Formula, Method, Remark, Result
hexagonal InGaO3 (0001)/orthorhombic distrontium germanide (100), ML-r2SCAN+rVV10 with HSE06 band edges, -, valence band offset of InGaO3 with respect to Sr2Ge -3.7 eV
cubic cadmium telluride (100)/scheelite-type zirconium germanate (112), ML-r2SCAN+rVV10 with HSE06 band edges, -, valence band offset of CdTe with respect to ZrGeO4 3.0 eV
"trigonal aluminum phosphate (10-10)/kesterite CZTS (001), fit 2", ML-r2SCAN+rVV10 with HSE06 band edges, -, valence band offset of AlPO4 with respect to Cu2ZnSnS4 -5.4 eV
"orthorhombic BaB2Se6 (001)/hexagonal molybdenum diselenide (0001), fit 2", ML-r2SCAN+rVV10 with HSE06 band edges, -, valence band offset of BaB2Se6 with respect to MoSe2 -0.7 eV
orthorhombic silver sulfate (011)/tetragonal silver gallium selenide (110), ML-r2SCAN+rVV10 with HSE06 band edges, -, valence band offset of Ag2SO4 with respect to AgGaSe2 -1.4 eV
rhombohedral GST124 (0001)/tetragonal zinc thiogallate (100), ML-r2SCAN+rVV10 with HSE06 band edges, -, valence band offset of GeSb2Te4 with respect to ZnGa2S4 3.2 eV
rhombohedral RbSmO2 (0001)/rhombohedral chromium germanium telluride (0001), ML-r2SCAN+rVV10 with HSE06 band edges, 4f levels left out, valence band offset of RbSmO2 with respect to CrGeTe3 -0.2 eV
"orthorhombic Si2CN4 (100)/hexagonal magnesium telluride (11-20), fit 3", ML-r2SCAN+rVV10 with HSE06 band edges, -, valence band offset of Si2CN4 with respect to MgTe -1.6 eV
Pbca ZnSb(001) on C2/c BiVO4(110), ML-r2SCAN+rVV10 with HSE06 band edges, -, valence band offset of ZnSb with respect to BiVO4 2.7 eV
rhombohedral MgPSe3 (0001)/half-Heusler lithium zinc phosphide (110), ML-r2SCAN+rVV10 with HSE06 band edges, -, valence band offset of MgPSe3 with respect to LiZnP -2.2 eV
P4/nmm SrHBr(001) on I4/mmm Bi2O2Se(103), ML-r2SCAN+rVV10 with HSE06 band edges, -, valence band offset of SrHBr with respect to Bi2O2Se -1.2 eV
cubic zinc selenide (100)/monoclinic tantalum oxynitride (100), ML-r2SCAN+rVV10 with HSE06 band edges, -, valence band offset of ZnSe with respect to TaON 2.0 eV